Surrogate-model predictions

* tetragonal Zr5Te4 (110)/α-Bi2Ti4O11 (100): ML-estimated r2SCAN+rVV10 (remark: this method failed a lab check: work of separation) work of separation W_sep 0.7 J/m^2
* cubic InP (111)B/cubic BaF2 (111): ML-estimated r2SCAN+rVV10 work of separation W_sep 0.4 J/m^2
* cubic AuZn (111)/trigonal Se (10-10): ML-estimated r2SCAN+rVV10 (remark: this method failed a lab check: work of separation) work of separation W_sep 1 J/m^2
* Bi(0001) on Si-ended Mo5Si3(110) (W5Si3 structure): ML-estimated r2SCAN+rVV10 (remark: this method has passed no lab check, and failed one on pairs that react) work of separation W_sep 0.8 J/m^2
* P-6m2 WC(10-10) on Fm-3m K2S(110): ML-estimated r2SCAN+rVV10 (remark: this method failed a lab check: work of separation) work of separation W_sep 0.6 J/m^2
* orthorhombic NiGe (101)/monoclinic Zn3Mo2O9 (001): ML-estimated r2SCAN+rVV10 (remark: this method failed a lab check: work of separation) work of separation W_sep 1.2 J/m^2
* trigonal NiTe2 (0001)/trigonal MgAl2C2 (10-11): ML-estimated r2SCAN+rVV10 (remark: this method failed a lab check: work of separation) work of separation W_sep 0.8 J/m^2
* hexagonal Zn (10-10)/CsCl-type NdCd (110): ML-estimated r2SCAN+rVV10 work of separation W_sep 1.9 J/m^2
* bcc Nb (110)/hexagonal Hf5Ge3 (10-10): ML-estimated r2SCAN+rVV10 work of separation W_sep 4.4 J/m^2
* orthorhombic SrRuO3 (100)/monoclinic LaNbO4 (010): ML-estimated r2SCAN+rVV10 (remark: this method failed a lab check: work of separation) work of separation W_sep 1.4 J/m^2
* orthorhombic BiInO3 (010)/cubic BaZrO3 (110): ML-estimated r2SCAN+rVV10 work of separation W_sep 2.6 J/m^2
* Pm-3n V3Ge(100) on Fm-3m LaTe(100): ML-estimated r2SCAN+rVV10 work of separation W_sep 2.3 J/m^2